Machine-learning estimates, not calculations

ML-HSE06 run on rhombohedral LaAlO3, Cu on Al's site next to interstitial C (remark: shallow levels aren't counted) finished: 0/-1 level, VBM-referenced = 2.92 eV
ML-HSE06 run on HfO2 [Pca21], Mg-on-Hf substitution directly beside one Fe atom in place of a host Hf atom (remark: shallow levels aren't counted) finished: +1/0 thermodynamic level (from VBM) = 0.76 eV
ML-estimated HSE06 run on hafnon, HfSiO4, Y in place of one Hf atom beside Ag in place of one Si atom (remark: shallow levels aren't counted) finished: transition level above valence band (0/-1) = 0.99 eV
surrogate HSE06 run on bulk hexagonal BN, O_N-Ta_B complex (remark: shallow levels aren't counted) finished: 0/-1 thermodynamic level (from VBM) = 3.84 eV
estimated HSE06 run on α-quartz SiO2, sodium on the silicon site paired with sulfur replacing an oxygen atom (remark: shallow levels aren't counted) finished: transition level for -1/-3 relative to the VBM = 5.16 eV
ML-predicted HSE06 run on silicon, S on Si's site next to interstitial Mn (remark: shallow levels aren't counted) finished: +2/+1 charge-state transition energy above the VBM = 0.12 eV
estimated HSE06 run on bixbyite Y2O3, complex of Ag substituting for Y and N substituting for O (remark: shallow levels aren't counted) finished: +1/0 level relative to the VBM = 2.24 eV
ML-predicted HSE06 run on beta-Si3N4 [P63/m], In on Si's site next to Mg on Si's site (remark: shallow levels aren't counted) finished: ε(0/-1) − E_V = 0.68 eV
ML-HSE06 run on HfZrO4 [Pc], one Sc atom in place of a host Hf atom adjacent to a vacancy left by a missing Hf atom, an ordered alloy (remark: shallow levels aren't counted) finished: energy of the -1/-2 transition above the valence band top = 1.83 eV
surrogate HSE06 run on wurtzite GaN [P63mc], Ca on Ga's site next to interstitial vanadium (V, which isn't a vacancy) (remark: shallow levels aren't counted) finished: trap level Et − Ev (2+/1+) = 1.82 eV
surrogate HSE06 run on m-ZrO2, Ta atom occupying a Zr site paired with a Cl interstitial (remark: shallow levels aren't counted) finished: transition level for +3/+2 relative to the VBM = 0.31 eV
ML-predicted HSE06 run on zircon, ZrSiO4, single P atom replacing Si paired with the Co_i defect at nearest-neighbour distance (remark: shallow levels aren't counted) finished: transition level above valence band (+2/0) = 4.75 eV
estimated HSE06 run on Si2N2O [Cmc21], Y on the Si sublattice directly beside a single Cl atom replacing N (remark: shallow levels aren't counted) finished: thermodynamic charge transition level (-1/-3) from the valence band = 6.27 eV
ML-predicted HSE06 run on α-Al2O3, Sc_Al substitution beside nitrogen substituting for oxygen (remark: shallow levels aren't counted) finished: thermodynamic +4/+3 level above the valence band = 0.38 eV
surrogate HSE06 run on zinc-blende AlAs, Te at an As site beside Ni on the Al site (remark: shallow levels aren't counted) finished: +1/0 ionization level above the VBM = 0.18 eV
surrogate HSE06 run on germanium, nearest-neighbor pair of Se replacing a Ge atom and P on the Ge site (remark: shallow levels aren't counted) finished: ε(+2/+1) − E_V = 0.2 eV
ML-estimated HSE06 run on anatase TiO2 [I41/amd], Al_Ti-Se_O pair (remark: shallow levels aren't counted) finished: ε(+5/+3) − E_V = 1.51 eV
surrogate HSE06 run on wurtzite AlN, B on Al's site next to Si on N's site (remark: shallow levels aren't counted) finished: transition level above valence band (+5/+3) = 0.39 eV
ML-predicted HSE06 run on CaF2 [Fm-3m], C interstitial adjacent to Ga occupying one F site (remark: shallow levels aren't counted) finished: location of ε(0/-1) above the valence band edge = 6.2 eV
surrogate HSE06 run on rutile SnO2, Re on Sn's site next to Zn on Sn's site (remark: shallow levels aren't counted) finished: E(+1/0) − E_VBM = 2.48 eV
surrogate HSE06 run on A-La2O3, W atom occupying a La site beside a Ca atom occupying a La site (remark: shallow levels aren't counted) finished: -3/-4 level, VBM-referenced = 4.95 eV
ML-predicted HSE06 run on diamond, interstitial Na immediately neighbouring N occupying one C site (remark: shallow levels aren't counted) finished: transition level above valence band (+2/+1) = 1.48 eV
ML-predicted HSE06 run on 2H-WS2 [P63/mmc], Se on S's site next to interstitial Mn (remark: shallow levels aren't counted) finished: E(+2/+1) − E_VBM = 0.65 eV
ML-predicted HSE06 run on bulk 2H-MoS2, zinc atom occupying a molybdenum site paired with a missing sulfur atom (remark: shallow levels aren't counted) finished: ε(-1/-2) referenced to the valence band edge = 0.96 eV
ML-estimated HSE06 run on beta-Ga2O3 [C2/m], first-neighbour pair formed by the Zr_Ga substitutional defect and interstitial F (remark: shallow levels aren't counted) finished: E(+1/0) − E_VBM = 0.83 eV
surrogate HSE06 run on rutile GeO2, complex of a Na atom occupying a Ge site and a Si_O substitution (remark: shallow levels aren't counted) finished: thermodynamic -2/-3 level above the valence band = 3.67 eV
ML-estimated HSE06 run on zinc-blende ZnTe, vacancy of Zn next to interstitial Na (remark: shallow levels aren't counted) finished: thermodynamic 0/-1 level above the valence band = 0.1 eV
estimated HSE06 run on 4H-SiC, Ba_Si substitution beside Al in place of one Si atom (remark: shallow levels aren't counted) finished: ε(-2/-3) − E_V = 2.42 eV